Estimated by a model fitted to DFT

{"compound": "zinc blende Si0.5Ge0.5", "space_group": "F-43m", "system": "Sb atom occupying a Si lattice site paired with a Bi atom occupying a Si lattice site, alloy in an ordered configuration", "method": "ML-HSE06", "E_b for (Bi_{Si}–Sb_{Si})^{+2} from Bi_{Si}^{+1} + Sb_{Si}^{+1} (energy released on pairing) [eV]": -0.33}
{"compound": "4H-SiC", "space_group": "P63mc", "system": "B on Si's site next to interstitial N", "method": "estimated HSE06", "E_b for (B_{Si}–N_{i})^{-2} from B_{Si}^{-1} + N_{i}^{-1} (energy released on pairing) [eV]": 0.38}
{"compound": "baddeleyite-type HfO2", "system": "Lu atom occupying a Hf lattice site paired with a Fe atom occupying a Hf lattice site", "method": "estimated HSE06", "E_b for Fermi level at the host's own trapped hole's level (energy released on pairing) [eV]": 0.27}
{"compound": "Si", "system": "interstitial Ni atom paired with substitutional Au", "method": "estimated HSE06", "E_b for (Au_{Si}–Ni_{i})^{-1} from Au_{Si}^{-1} + Ni_{i}^{0} (energy released on pairing) [eV]": 0.71}
{"compound": "BN", "space_group": "F-43m", "system": "Cl on N's site next to F on N's site", "method": "ML-HSE06", "E_b for n-type limit, E_F = E_c (energy released on pairing) [eV]": 2.42}
{"compound": "cubic O3Sc2", "space_group": "Ia-3", "system": "N atom occupying an O lattice site paired with a Li atom occupying a Sc lattice site", "method": "estimated HSE06", "E_b for neutral pair from neutral constituents (energy released on pairing) [eV]": 3.45}
{"compound": "monoclinic GaInO4Zn", "space_group": "P2/m", "system": "Se atom occupying an O lattice site paired with an Ag atom occupying a Zn lattice site, alloy in an ordered configuration", "method": "surrogate HSE06", "E_b for p-type limit, E_F = E_v (energy released on pairing) [eV]": 1.3}
{"compound": "monoclinic ZrO2", "space_group": "P21/c", "system": "Li on Zr's site next to N on O's site", "method": "ML-HSE06", "E_b for (Li_{Zr}–N_{O})^{+1} from Li_{Zr}^{-1} + N_{O}^{+2} (energy released on pairing) [eV]": 3.64}
{"compound": "monoclinic ordered Hf0.5Zr0.5O2", "space_group": "Pc", "system": "Zr antisite on the O site paired with a Sc atom occupying a Hf lattice site, alloy in an ordered configuration", "method": "estimated HSE06", "E_b for neutral pair from neutral constituents (energy released on pairing) [eV]": 3.75}
{"compound": "GaN", "system": "interstitial Cu atom paired with a Be atom occupying a Ga lattice site", "method": "estimated HSE06", "E_b for (Be_{Ga}–Cu_{i})^{0} from Be_{Ga}^{-1} + Cu_{i}^{+1} (energy released on pairing) [eV]": 1.38}
{"compound": "MgO", "system": "interstitial C atom paired with a Be atom occupying a Mg lattice site", "method": "estimated HSE06", "E_b for n-type limit, E_F = E_c (energy released on pairing) [eV]": 1.67}
{"compound": "beta-Si3N4", "space_group": "P63/m", "system": "Cd on Si's site next to O on N's site", "method": "ML-estimated HSE06", "E_b for neutral pair from neutral constituents (energy released on pairing) [eV]": 5.11}
{"compound": "GaP", "system": "Ti atom occupying a Ga lattice site paired with a Be atom occupying a Ga lattice site", "method": "ML-estimated HSE06", "E_b for (Be_{Ga}–Ti_{Ga})^{0} from Be_{Ga}^{-1} + Ti_{Ga}^{+1} (energy released on pairing) [eV]": 0.38}
{"compound": "OZn", "system": "La atom occupying a Zn lattice site paired with a Be atom occupying a Zn lattice site", "method": "ML-HSE06", "E_b for neutral pair from neutral constituents (energy released on pairing) [eV]": 0.31}
{"compound": "2H-WS2", "space_group": "P63/mmc", "system": "Ga on W's site next to interstitial H", "method": "estimated HSE06", "E_b for (Ga_{W}–H_{i})^{0} from Ga_{W}^{-1} + H_{i}^{+1} (energy released on pairing) [eV]": 0.98}
{"compound": "zinc-blende GaAs", "space_group": "F-43m", "system": "W on Ga's site next to Y on Ga's site", "method": "ML-estimated HSE06", "E_b for (W_{Ga}–Y_{Ga})^{-1} from W_{Ga}^{-1} + Y_{Ga}^{0} (energy released on pairing) [eV]": 0.13}